{"compound": "Cd(0001)/ML α-In2Se3 (tetrahedral In down)", "method": "ML-r2SCAN+rVV10 with HSE06 band edges", "remark": "this method failed a lab check", "barrier height ΦBn [eV]": 0.08}
{"compound": "NbSe2/ML WSSe (Se side down)", "method": "ML-r2SCAN+rVV10 with HSE06 band edges", "remark": "this method failed a lab check", "barrier height ΦBn [eV]": 1.97}
{"compound": "monolayer BiOI on Hf(0001)", "method": "ML-r2SCAN+rVV10 with HSE06 band edges", "remark": "this method failed a lab check", "barrier height ΦBn [eV]": -0.71}
{"compound": "Zn(0001)/ML ZrNCl", "method": "ML-r2SCAN+rVV10 with HSE06 band edges", "remark": "this method failed a lab check", "barrier height ΦBn [eV]": 0.20}
{"compound": "monolayer arsenene on Ag(111)", "method": "ML-r2SCAN+rVV10 with HSE06 band edges", "remark": "this method failed a lab check", "barrier height ΦBn [eV]": 0.52}
{"compound": "HfSiS/ML BiOCl", "method": "ML-r2SCAN+rVV10 with HSE06 band edges", "remark": "this method failed a lab check", "barrier height ΦBn [eV]": 0.08}
{"compound": "ZrSiSe/ML HfSe2", "method": "ML-r2SCAN+rVV10 with HSE06 band edges", "remark": "this method failed a lab check", "barrier height ΦBn [eV]": 0.31}
{"compound": "Al(100)/ML PtSe2", "method": "ML-r2SCAN+rVV10 with HSE06 band edges", "remark": "this method failed a lab check", "barrier height ΦBn [eV]": 0.94}